Surrogate-model predictions

| Compound | Space group | Case | Functional | Remark | Result |
|---|---|---|---|---|---|
| rutile TiO2 | - | S at a site normally held by O and Cl substituting for O on neighbouring sites | surrogate HSE06 | - | binding energy of the +1 complex 0.05 eV |
| wurtzite GaN | P63mc | 1NN complex of one Re atom in place of a host Ga atom with a single Ta atom replacing Ga | ML-predicted HSE06 | - | complex binding energy for total charge 0 1.09 eV |
| quartz-type GeO2 | - | complex of the Mn_i defect and the F interstitial at nearest-neighbour separation | ML-HSE06 | - | binding energy for F_i(-1) + Mn_i(+2) → F_i–Mn_i(+1) 2.15 eV |
| monoclinic HfO2 | - | Sn on the Hf site next to a Hf_i interstitial | ML-estimated HSE06 | - | binding energy of the 0 complex 2.23 eV |
| diamond-cubic Ge | Fd-3m | extra Li atom between lattice sites in the first coordination shell of P substituting for Ge | estimated HSE06 | - | binding energy (positive if they attract) (between neutral defects) 0.02 eV |
| Hf0.5Zr0.5O2 in hafnia's polar orthorhombic form, with Hf and Zr in alternate (001) planes | - | nearest-neighbor pair of potassium at a hafnium site and a fluorine atom occupying an oxygen site | estimated HSE06 | shallow levels aren't counted | -2/-4 thermodynamic level (from VBM) 5.53 eV |
| TiN | Fm-3m | Ni migration by the vacancy mechanism, rock-salt, on N's site, paired with a vacancy of N | ML-estimated r2SCAN | - | rate-limiting migration barrier 3.47 eV |
| cubic Sc2O3 | Ia-3 | F on O's site next to W on Sc's site | estimated HSE06 | shallow levels aren't counted | thermodynamic -2/-3 level above the valence band 5.66 eV |
| C | Fd-3m | complex of magnesium in place of one carbon atom and a copper atom at an interstitial site | surrogate HSE06 | shallow levels aren't counted | depth of the 0/-1 level below the CBM 2.96 eV |
| α-quartz SiO2 | - | Ag substituting for Si with the C-on-O substitution as its nearest neighbour | ML-HSE06 | shallow levels aren't counted | energy of the +1/-1 transition above the valence band top 3.47 eV |
| wurtzite ZnO | - | substitutional In on the Zn sublattice paired with Ta in place of one Zn atom | estimated HSE06 | - | pair binding energy for a Fermi level at the conduction band's bottom -0.4 eV |
| 4H-SiC | - | Mo on the Si sublattice adjacent to one B atom in place of a host Si atom | surrogate HSE06 | shallow levels aren't counted | ε(0/-1) referenced to the valence band edge 2.03 eV |
| 2H-MoS2 | - | complex of a single Lu atom replacing Mo and N on the S sublattice at nearest-neighbour separation | ML-HSE06 | - | Fermi-level-dependent binding energy at mid-gap -0.04 eV |
| rock-salt MgO | - | Y_Mg-V_O pair | estimated HSE06 | shallow levels aren't counted | ε(+2/+1) measured down from the conduction band edge 3.44 eV |
| zinc-blende ZnTe | - | +1 state of Pd interstitial | surrogate r2SCAN | - | migration enthalpy 0.26 eV |
| zinc-blende InP | F-43m | boron in place of one indium atom next to iron on the indium site | surrogate HSE06 | - | binding energy (Fermi level at mid-gap) -0.02 eV |
| zinc-blende ZnS | F-43m | Ca_Zn-Sn_Zn pair | ML-predicted HSE06 | - | pair binding energy at total charge +2 0.13 eV |
| h-BN | P63/mmc | C on N's site next to P on N's site | ML-predicted HSE06 | shallow levels aren't counted | transition level above valence band (+1/0) 1.48 eV |
| SrTiO3 | I4/mcm | interstitial N atom [+5], tetragonal | estimated r2SCAN | - | migration barrier 1.64 eV |
| zinc-blende GaAs | F-43m | 1NN complex of substitutional Ca on the Ga site with the Si_Ga substitutional defect | ML-predicted HSE06 | - | binding energy of the complex formed via Ca_Ga(-1) + Si_Ga(+1) → Ca_Ga–Si_Ga(0) 0.38 eV |
| theta-Al2O3 | - | nearest-neighbor pair of scandium at an aluminum site and carbon on the oxygen site | ML-estimated HSE06 | - | binding energy of the complex formed via C_O(0) + Sc_Al(0) → C_O–Sc_Al(0) -0.11 eV |
| Si-I | - | Mn interstitial with the Ge_Si substitutional defect as its nearest neighbour | ML-predicted HSE06 | shallow levels aren't counted | +1/0 ionization level above the VBM 1 eV |
| NiSi | Pnma | Co(Si) diffusing via V(Si), orthorhombic | ML-r2SCAN | - | migration enthalpy 1.75 eV |
| zinc-blende SiGe | F-43m | first-neighbour pair formed by S substituting for Ge and an extra K atom between lattice sites, an ordered alloy | estimated HSE06 | shallow levels aren't counted | thermodynamic charge transition level (0/-1) from the valence band 1.07 eV |
| ZnSe | - | Ag substituting Zn and migrating via a Zn vacancy carrying total charge -3, zinc-blende | ML-r2SCAN | - | long-range migration barrier 1.39 eV |
| bixbyite In2O3 | - | Y atom occupying an In site paired with an O interstitial | estimated HSE06 | - | pair binding energy for a Fermi level at mid-gap 0.48 eV |
| wurtzite BeO | - | single N interstitial in the first coordination shell of one Si atom in place of a host Be atom | ML-predicted HSE06 | shallow levels aren't counted | transition level above valence band (-3/-5) 9.39 eV |
| bixbyite Y2O3 | - | Zn substituting for Y immediately neighbouring substitutional Zr on the Y site | ML-HSE06 | - | binding energy (positive if they attract) (between neutral defects) 4.55 eV |
| monoclinic ZrO2 | P21/c | nearest-neighbour configuration of the Sn-on-Zr substitution and N occupying one O site | ML-predicted HSE06 | shallow levels aren't counted | thermodynamic +4/+3 level above the valence band 1.24 eV |
| hexagonal La2O3 | - | Ti_La-Li_i complex | ML-estimated HSE06 | - | binding energy with the Fermi level at mid-gap 0.38 eV |
| zinc-blende GaP | - | complex of As at a Ga site and Se substituting for P | ML-estimated HSE06 | - | binding energy (attraction positive) for As_Ga(0) + Se_P(+1) → As_Ga–Se_P(+1) 0.57 eV |
| β-Ga2O3 | - | diffusing Co interstitials in the +2 charge state | ML-predicted HSE06 | - | migration barrier 0.34 eV |